Surrogate-model predictions

Cs(110)/AgAlS2(101) interface
functional: surrogate r²SCAN+rVV10
remark: this method failed a lab check: work of separation
work of separation: 0.91 J/m²

AlGaAs2(001) [zincblende (100)]/CaS(100) interface
functional: surrogate r²SCAN+rVV10
work of separation: 0.77 J/m²

PtTe2(0001)/Ni3N(0001) interface
functional: surrogate r²SCAN+rVV10
work of separation: 2.05 J/m²

ZrMo2(100)/SrTiO3(100) interface
functional: surrogate r²SCAN+rVV10
remark: this method failed a lab check: work of separation
work of separation: 2.98 J/m²

Ir2Si(010)/W2B(001) interface
functional: surrogate r²SCAN+rVV10
work of separation: 5.76 J/m²

Rh(111) on Ta2C(0001) (anti-CdI2 structure)
functional: surrogate r²SCAN+rVV10
remark: this method has passed no lab check, and failed one on pairs that react
work of separation: 6.36 J/m²

Li(110) on rhombohedral trifluoride-type AlF3(10−10)
functional: surrogate r²SCAN+rVV10
remark: this method failed a lab check: a work of adhesion's change between two substrates
work of separation: 1.54 J/m²

LiAlSi(110)/BaAgSb(10-10) interface
functional: surrogate r²SCAN+rVV10
work of separation: 0.73 J/m²

ScTe(10-13)/Fe(111) interface
functional: surrogate r²SCAN+rVV10
work of separation: 3.06 J/m²

Ag(001) on rutile-type IrO2(110)
functional: surrogate r²SCAN+rVV10
remark: this method has passed no lab check, and failed one on pairs that react
work of separation: 1.82 J/m²

TiAl(101)/HfB2(11-20) interface
functional: surrogate r²SCAN+rVV10
work of separation: 3.98 J/m²

Ca(111) on Ca-terminated orthorhombic perovskite-type CaZrO3(010)
functional: surrogate r²SCAN+rVV10
remark: this method failed a lab check: a work of adhesion's change between two substrates
work of separation: 0.97 J/m²